Machine-learning estimates, not calculations

ML-HSE06 run on θ-Al2O3 (space group C2/m), Hf occupying one Al site paired with substitutional C on the Al site at nearest-neighbour distance (remark: shallow levels aren't counted) finished: distance of the -1/-2 level below the conduction band = 1.07 eV